Values estimated by a neural network:

Calculations on the β-(Al₀.₃₇₅Ga₀.₆₂₅)₂O₃–β-(Al₀.₆₂₅Ga₀.₃₇₅)₂O₃ heterointerface on β-Ga₂O₃(001) with an ML model of a dielectric-dependent hybrid+SOC (remark: this method failed a lab check) yield a valence band step from β-Al₁.₂₅Ga₀.₇₅O₃ to β-Al₀.₇₅Ga₁.₂₅O₃ of 0.1 eV. Calculations on a (1 1 0)-oriented La₂Rh₂Al surface (space group Immm, No. 71) with ML-r2SCAN yield a work function of 2.8 eV.